ML estimates for known or invented materials (not calculations).

## tetragonal TiAlN2(001) [rock salt (100)]/tetragonal NdSF(001)
ML-r2SCAN+rVV10 results
remark: this method failed a lab check
interface separation energy: 1.23 J m-2